Machine-learning estimates for materials that may not exist (not first-principles results).

Crystal	Space group	Theory	Remark	Result
Si<sub>1−x</sub>Ge<sub>x</sub> (x = 0.90625)–In<sub>0.625</sub>Al<sub>0.3125</sub>Ga<sub>0.0625</sub>As<sub>0.6875</sub>P<sub>0.3125</sub> heterointerface, coherently strained to (001)-oriented GaAs	-	ML-HSE06 with spin–orbit coupling	this method failed a lab check	ΔE<sub>v</sub> (Si<sub>0.09375</sub>Ge<sub>0.90625</sub> relative to In<sub>0.625</sub>Al<sub>0.3125</sub>Ga<sub>0.0625</sub>As<sub>0.6875</sub>P<sub>0.3125</sub>) 0.62 eV
cubic VRuFeAl	F-43m, #216	ML-r2SCAN	-	ΔE<sub>f</sub> -0.49 eV/atom
rhombohedral YLaSrTe	R3m, #160	ML-r2SCAN+rVV10	-	ħω_p 1.49 eV
monolayer WSe<sub>2</sub> supported on Mo(110)	-	ML-r2SCAN+rVV10 with HSE06 band edges	this method failed a lab check	n-type SBH 0.74 eV
orthorhombic Sc<sub>3</sub>Zn<sub>4</sub>SiRu	Cmmm, #65	ML-r2SCAN	-	ΔE<sub>f</sub> -0.50 eV/atom
orthorhombic Ba<sub>2</sub>Co<sub>2</sub>C	Cmmm, #65	ML-r2SCAN	-	predicted E<sub>gap</sub> 0.00 eV
W(110) on GeO2(0001) (quartz structure)	-	ML-r2SCAN+rVV10	this method failed a lab check	work of separation 1.32 J m⁻²
orthorhombic Ru<sub>2</sub>BaWO<sub>8</sub> (100) surface	Imm2, #44	ML-r2SCAN	-	specific surface energy 0.90 J m⁻²